Q: What does ML-HSE06 give for the (213) surface of AsVO4 [I41md] (from the bulk band edges)?
A: The VBM depth below vacuum is 6.81 eV.